crystal  theory  remark  work of separation [J/m²]
two-layer Ta2BaS6  ML-r²SCAN+rVV10  this method failed a lab check  0.29
two-layer V3SeI7  ML-r²SCAN+rVV10  this method failed a lab check  0.23
two-layer Zn3In2Te6  ML-r²SCAN+rVV10  this method failed a lab check  0.30
two-layer CuO  ML-r²SCAN+rVV10  this method failed a lab check  0.48